Estimates, from a fitted model

Columns: ML-estimated linear thermal expansion coefficient [10⁻⁶/K]; ML-estimated energy of formation [eV per atom]
MgNbTiC, 8.2 -0.52
cubic Ni₀.₆₂Mn₁.₃₈CrO₄ (No. 227), 8.1 -2.07
Y₂.₉₈Ca₀.₀₂GaO₆, 10.3 -3.54
hexagonal SnTa₂O (No. 194), 8.8 -0.99
CaF₁.₉Br₀.₁, 21.0 -4.16
W₄Nd₂O₁₁, 7.7 -2.61
NbBe₂N₃, 7.1 -1.14
SrFe₂Ge₂O₈, 6.9 -2.09
orthorhombic GaScS₃ (No. 62), 10.0 -1.55
Ni₄O₉Sb₂, 9.4 -1.48
SrMgSi₂O₆, 9.8 -3.33
P₄Pd, 7.6 -0.32
orthorhombic K₃O₅LiSe (No. 33), 30.2 -1.77
MgSrSi, 15.4 -0.45
K4FeO3, 23.5 -1.50
CuCa₂Ge₂O₇, 8.5 -2.33